Surrogate-model predictions

Crystal  Functional  Remark  Work of separation [J/m²]
cubic ZrO2(110)/rhombohedral RbDyO2(10-14) stack  surrogate r2SCAN+rVV10  -  1.63
orthorhombic Ir2Si(010)/body-centered cubic K(110) stack  surrogate r2SCAN+rVV10  -  1.4
H-phase Ti2AlN(0001)/cubic LaS(100) stack  surrogate r2SCAN+rVV10  -  2.1
Cmcm BaPd(010) on Fm-3m NaF(100)  surrogate r2SCAN+rVV10  this method failed a lab check: work of separation  0.33
I4/mmm NbGa3(001) on I-42d CuInS2(110)  surrogate r2SCAN+rVV10  this method failed a lab check: work of separation  1.41
H-phase Ti2AlN(0001)/orthorhombic MoGe2(101) stack  surrogate r2SCAN+rVV10  -  4.49
P63/mmc Sr(10-11) on P4/mbm Ta3B2(110)  surrogate r2SCAN+rVV10  -  2.29
tetragonal AlInP2(100) [zincblende (110)]/rhombohedral B6P(01-12) stack  surrogate r2SCAN+rVV10  -  1.8